Estimates for ideal, clean interfaces

compound; functional; remark; work of separation [J m-2]
Ag2BaSnS4 (100) (I222) on Ge4As2Te7 (0001) (R-3m); estimated r2SCAN+rVV10; -; 0.32
Ag (111)/LiF (110) interface; estimated r2SCAN+rVV10; this method failed a lab check: a work of adhesion's change between two substrates; 0.47
Be (10-11) (P6_3/mmc) on Cu3Au (110) (Pm-3m); estimated r2SCAN+rVV10; -; 3.19
BaCu4S3 (010) (Cmcm) on CsAuCl3 (112) (I4/mmm); estimated r2SCAN+rVV10; -; 0.6
P63/mmc VP(10-10) on P213 OsSi(100); estimated r2SCAN+rVV10; this method failed a lab check: work of separation; 3.06
RbHoS2 (0001) (R-3m) on Bi2O2S (021) (Pnnm); estimated r2SCAN+rVV10; -; 0.48
Ti5Te4 (100) (I4/m) on SrO (100) (Fm-3m); estimated r2SCAN+rVV10; this method failed a lab check: work of separation; 0.27
AuSn4 (010) (Ccce) on TaNi2 (001) (I4/mmm); estimated r2SCAN+rVV10; -; 2.71
Fd-3m MgSc2S4(110) on R-3c LaAlO3(11-20); estimated r2SCAN+rVV10; -; 1.51
PdCoO2 (0001) (R-3m) on PdSe2 (001) (Pbca); estimated r2SCAN+rVV10; this method failed a lab check: work of separation; 2.48
RhSi (111) (P2_13) on BP (111)B (F-43m); estimated r2SCAN+rVV10; this method failed a lab check: work of separation; 3.19
NbP (001) (I4_1md) on Si (111) (Fd-3m); estimated r2SCAN+rVV10; this method failed a lab check: work of separation; 3.77
Pnma GdAlO3(100) on Pbcn CaNb2O6(010); estimated r2SCAN+rVV10; -; 1.81
Bi2GeO5 (100) (Cmc2_1) on BN (110) (F-43m); estimated r2SCAN+rVV10; -; 1.81
NiGe (101) (Pnma) on RhTe (10-10) (P6_3/mmc); estimated r2SCAN+rVV10; -; 1.62
ScAl3 (111) (Pm-3m) on SiS2 (100) (Ibam); estimated r2SCAN+rVV10; this method failed a lab check: work of separation; 0.34
Pt3Ge (211) (I4/mcm) on TaRu (101) (P4/mmm); estimated r2SCAN+rVV10; -; 4.61
ScPO4 (110) (I4_1/amd) on ZnSe2 (100) (Pa-3); estimated r2SCAN+rVV10; -; 0.26
Pd (110) (Fm-3m) on CuAlTe2 (110) (I-42d); estimated r2SCAN+rVV10; this method failed a lab check: work of separation; 2.44
Cd (0001)/ε-TaN-type TaN (10−11) interface; estimated r2SCAN+rVV10; this method has passed no lab check, and failed one on pairs that react; 1.6
TaSi2 (10-10) (P6_422) on K (110) (Im-3m); estimated r2SCAN+rVV10; -; 1.15
NbRh3 (100) (Pm-3m) on Cu2CdSiTe4 (001) (I-42m); estimated r2SCAN+rVV10; this method failed a lab check: work of separation; 2.47
W5Si3 (101) (I4/mcm) on Fe3Al2Si4 (010) (Cmcm); estimated r2SCAN+rVV10; -; 3.79
Ce (001)/anatase-type TiO2 (101) interface; estimated r2SCAN+rVV10; this method failed a lab check: a work of adhesion's change between two substrates; 2.36